1. RePt2 [Immm]: ML-DFT (r2SCAN) free-carrier plasma frequency 5.6 eV
2. orthorhombic MnZnAl [Cmmm, orthorhombic]: ML-DFT (r2SCAN) (remark: without LO-TO splitting) highest phonon wavenumber at q = 0 (without LO–TO splitting) 312 1/cm
3. orthorhombic CuMn₂Cr₂VS₈ [Imm2, orthorhombic]: ML-DFT (r2SCAN) modulus of rigidity (G) 36 GPa
4. film of tetragonal GeO₂(100) on orthorhombic RuP₂(101): ML-r2SCAN+rVV10 (remark: this method failed a lab check) ideal work of separation 1.4 J m⁻²
5. rhombohedral VRhGa₂ [R3̄m, rhombohedral], Vac_Rh migration, path: the easiest: ML-r2SCAN on a learned potential's paths migration barrier Em 1.9 eV
6. Mg3MoO6 [R-3], (12-32) surface: ML-r2SCAN+rVV10 IP 6.2 eV
7. trigonal BaFe₂(PO₄)₂(101̄1) surface [P3₁21, trigonal], from the bulk band edges: ML-r2SCAN+U IP 5.1 eV
8. tetragonal TeHf₂Sb(221) surface [P4₂/mmc, tetragonal]: ML-DFT (PBEsol) work function φ 3.9 eV
9. orthorhombic Ni₃Te₂Se₄ [Cmmm, orthorhombic], neutral Se vacancy, Se-rich: ML-r2SCAN+rVV10 formation enthalpy 1.4 eV
10. glassy germanium-antimony (72 at.% Ge and 28 at.% Sb): ML-r2SCAN+D3 (remark: a learned potential made the glass) predicted band gap excluding tail states 1.2 eV
11. YAl3C3 [Pnma]: ML-DFT (r2SCAN) E_f -0.4 eV/atom
12. monoclinic LiMgCo₃Sn₃O₈ [C2/m, monoclinic]: ML-r2SCAN+rVV10 predicted electronic band gap 0.6 eV
13. cubic Fr₃RaCeV₂F₁₂ [Fm3̄m, cubic]: ML-r2SCAN+U effective mass of electrons 9 m_e
14. monoclinic Pb₂Cu(BO₃)₂ [P2₁/c, monoclinic]: ML-hybrid DFT (HSE06) predicted electronic band gap 3.5 eV
15. Fe4ZnGa2Pt [P4/mmm], (111) surface: ML-BEEF-vdW, on RPBE's structures O adsorption energy (BEEF-vdW) -0.5 eV
16. monoclinic BaPt₂Ga₂ [P2₁/c, monoclinic], neutral Pt vacancy, Pt-rich: ML-DFT (r2SCAN) formation enthalpy 2.1 eV